Approximate values from a learned model for known or invented materials.

| crystal | symmetry | case | theory | remark | result |
|---|---|---|---|---|---|
| Ta8BiRuAu | Aea2 | - | ML-r2SCAN+rVV10 | - | density of states at the Fermi energy including spin-orbit interaction 0.70 per eV per atom |
| Dy3FeGaS7 | P6_3 | - | ML-r2SCAN shifted to the HSE06 gap | - | index of refraction for c-polarized light (589 nm) 2.59 |
| AgFeReO6 | C2/c | - | ML-r2SCAN meta-GGA | - | paramagnetic Curie temperature θ_p -291 K |
| SrSi2O5 | Cmce | - | ML-r2SCAN meta-GGA | - | slope of E_g versus pressure 42 meV/GPa |
| K2US4 | I4/mmm | - | ML-r2SCAN+SOC | - | VB spin-splitting coefficient α 0.0000 eV Å |
| NaFe5O8 | P4_2/nmc | - | ML-r2SCAN+U | - | widest gap in the phonon density of states 16 1/cm |
| CuCd2GaS4 | I-42m | - | ML-r2SCAN meta-GGA | - | ionic permittivity 3.26 |
| P4/mmm CoPt(001) on I-42m Cu2ZnSiTe4(001) | - | - | ML-r2SCAN+rVV10 with HSE06 band edges | this method failed a lab check | hole injection barrier 0.38 eV |
| HgMgS2 | Pna21 | (201) surface | ML-r2SCAN meta-GGA | - | directionally averaged tensile surface stress 0.05 N/m |
| K2Ir2Sb | C2/c | - | ML-r2SCAN meta-GGA | - | reflectance at a wavelength of 550 nm 39.2 % |
| nickel bromate (Ni(BrO3)2) | Pa-3 | - | ML-r2SCAN+U | - | magnetic moment 0.033 Bohr magnetons per atom |
| TiCo2BiO7 | Pm | absolute temperature 300 K | ML-r2SCAN+U | - | median relaxation time of heat-carrying phonons 12.4 ps |
| BaY3Sr | Pm-3m | - | ML-r2SCAN meta-GGA | - | position of the reflectivity dip 523 nm |
| MnPtMg2 | I4/mmm | - | ML-r2SCAN meta-GGA | - | absorption cross section per particle volume (C_abs/V) for a small sphere immersed in water, 700 to 1350 nm 5.13 μm²/μm³ |
| Cu4PdSe4 | I-42m | - | ML-r2SCAN meta-GGA | - | spontaneous magnetization 0.029 T |
| Y3Ti3Fe6GePd8 | P-4m2 | - | ML-r2SCAN meta-GGA | - | magnetic moment 0.420 Bohr magnetons per atom |
| CaMg2CdCu6Hg2F24 | C2/c | - | ML-r2SCAN meta-GGA | - | gap to the next-higher conduction band 0.02 eV |
| S12H10Br4O2 | Fdd2 | - | ML-r2SCAN+rVV10 shifted to the HSE06 gap | - | ν_d 11.9 |
| Ba4Mn3O3(BO3)3(CO3) | P6_3 | - | ML-r2SCAN+U | - | speed of sound (longitudinal) 5.50 km/s |
| LaErGeSe2O3 | P2_12_12_1 | - | ML-HSE06 hybrid DFT | 4f levels left out | predicted SOC-corrected minimum direct gap 3.09 eV |
| Ba3H2Si2O6 | R-3m | - | ML-r2SCAN+rVV10 shifted to the HSE06 gap | - | direct absorption onset at α = 1 μm⁻¹ 6.15 eV |
| K4In3GaO8 | R-3m | - | ML-r2SCAN meta-GGA | - | gap to the next-higher conduction band 2.44 eV |
| Na6PdSi2 | R-3m | - | ML-r2SCAN meta-GGA | - | single-crystal elastic constant C44 9.3 GPa |
| SrLaAl2 | Amm2 | - | ML-r2SCAN meta-GGA | - | Debye-averaged speed of sound 2.61 km/s |